Machine-learning estimates, not calculations

hexagonal Hf(0001)/rock-salt InTe(111) stack by ML-predicted r2SCAN+rVV10 => work of separation (WoS) 2.3 J m⁻²
P63/m Nb3Se4(10-10) on F-43m BN(110) by ML-predicted r2SCAN+rVV10 (remark: this method failed a lab check: work of separation) => work of separation (WoS) 1.22 J m⁻²
Nb(110) on TaN-ended TaN(0001) (ε-TaN structure) by ML-predicted r2SCAN+rVV10 (remark: this method has passed no lab check, and failed one on pairs that react) => interfacial cleavage energy 4.16 J m⁻²
Pm-3m RuAl(100) on Pm-3m ScF3(100) by ML-predicted r2SCAN+rVV10 (remark: this method failed a lab check: work of separation) => work of separation (WoS) 0.8 J m⁻²
orthorhombic Sr3GeO(100)/1:2 ordered perovskite Ba3MgNb2O9(11-20) stack by ML-predicted r2SCAN+rVV10 => work of separation (WoS) 0.96 J m⁻²
trigonal CaMg2As2(0001)/tetragonal BaSe3(101) stack by ML-predicted r2SCAN+rVV10 => work of separation (WoS) 0.83 J m⁻²
tetragonal TiAl3(001)/cubic LuPd(100) stack by ML-predicted r2SCAN+rVV10 => work of separation (WoS) 3.15 J m⁻²
Sc(0001) coating on ScB2(10−11) (aluminium diboride type) by ML-predicted r2SCAN+rVV10 (remark: this method has passed no lab check, and failed one on pairs that react) => interfacial cleavage energy 3.09 J m⁻²
β-W(111)/orthorhombic Cu2GeTe3(101) stack by ML-predicted r2SCAN+rVV10 => work of separation (WoS) 3.65 J m⁻²
TiAl(101) on N-ended Ta2N(11−21) (ε-Fe2N structure) by ML-predicted r2SCAN+rVV10 (remark: this method has passed no lab check, and failed one on pairs that react) => interfacial cleavage energy 3.38 J m⁻²
Fm-3m Co2MnSn(111) on P6/mmm HfB2(0001) by ML-predicted r2SCAN+rVV10 => work of separation (WoS) 5.01 J m⁻²
cubic ZrC(100)/monoclinic BiO2(11-1) stack by ML-predicted r2SCAN+rVV10 (remark: this method failed a lab check: work of separation) => work of separation (WoS) 3.15 J m⁻²
Fd-3m LaRu2(111) on P-3m1 TiS2(0001) by ML-predicted r2SCAN+rVV10 (remark: this method failed a lab check: work of separation) => work of separation (WoS) 2.11 J m⁻²
R-3m PdCoO2(0001) on Pnma SrH2(001) by ML-predicted r2SCAN+rVV10 (remark: this method failed a lab check: work of separation) => work of separation (WoS) 2.77 J m⁻²
D0a TaNi3(010)/cubic CdSe(110) stack by ML-predicted r2SCAN+rVV10 (remark: this method failed a lab check: work of separation) => work of separation (WoS) 2.22 J m⁻²
tetragonal Mo5Si3(100)/orthorhombic NiSi(001) stack by ML-predicted r2SCAN+rVV10 => work of separation (WoS) 4.19 J m⁻²
rhombohedral NiS(02-21)/α-Pt2Si(101) stack by ML-predicted r2SCAN+rVV10 => work of separation (WoS) 1.71 J m⁻²
Pnma Cr3C2(001) on P63/mmc Er(10-10) by ML-predicted r2SCAN+rVV10 => work of separation (WoS) 3.65 J m⁻²
I4/m Ti5Se4(110) on P42/mnm GeO2(101) by ML-predicted r2SCAN+rVV10 (remark: this method failed a lab check: work of separation) => work of separation (WoS) 1.61 J m⁻²
fcc Al(111)/rutile CoF2(101) stack by ML-predicted r2SCAN+rVV10 (remark: this method failed a lab check: work of separation) => work of separation (WoS) 1.14 J m⁻²
marcasite-type NiSb2(010)/hexagonal MnAs(10-11) stack by ML-predicted r2SCAN+rVV10 => work of separation (WoS) 1.3 J m⁻²
rhombohedral CdCN2(01-12)/orthorhombic Sr2PdO3(001) stack by ML-predicted r2SCAN+rVV10 => work of separation (WoS) 0.74 J m⁻²
α-Pt2Si(101)/rhombohedral KHoS2(0001) stack by ML-predicted r2SCAN+rVV10 (remark: this method failed a lab check: work of separation) => work of separation (WoS) 0.52 J m⁻²
fcc Cu(100)/perovskite CaSnO3(010) stack by ML-predicted r2SCAN+rVV10 (remark: this method failed a lab check: work of separation) => work of separation (WoS) 1.77 J m⁻²
cubic FeRh(110)/tetragonal Nb4N5(100) stack by ML-predicted r2SCAN+rVV10 => work of separation (WoS) 2.49 J m⁻²
cubic ZrB12(111)/rhombohedral MgB9N(0001) stack by ML-predicted r2SCAN+rVV10 (remark: this method failed a lab check: work of separation) => work of separation (WoS) 5.61 J m⁻²
B2 ErMg(100)/hexagonal Ta2GaC(0001) stack by ML-predicted r2SCAN+rVV10 => work of separation (WoS) 3.4 J m⁻²
MoSi2-type OsAl2(001)/trigonal MgO2H2(0001) stack by ML-predicted r2SCAN+rVV10 => work of separation (WoS) 0.33 J m⁻²
bcc K(111)/cubic AuZn(111) stack by ML-predicted r2SCAN+rVV10 => work of separation (WoS) 1.4 J m⁻²
Ti(0001) coating on MoSi2(101) (molybdenum disilicide type) by ML-predicted r2SCAN+rVV10 (remark: this method has passed no lab check, and failed one on pairs that react) => interfacial cleavage energy 4.53 J m⁻²
hexagonal HfB2(10-11)/cubic BAs(111)A stack by ML-predicted r2SCAN+rVV10 (remark: this method failed a lab check: work of separation) => work of separation (WoS) 2.71 J m⁻²
Pnma PdSi(101) on P4/mmm NbRu(101) by ML-predicted r2SCAN+rVV10 => work of separation (WoS) 3.53 J m⁻²